Estimated by a model fitted to DFT

Compound	System	Method	Association energy for Ta_Hf(-1) + C_i(-2) → Ta_Hf–C_i(-3) [eV]
monoclinic HfO2	Ta_Hf-C_i pair	ML-HSE06	0.58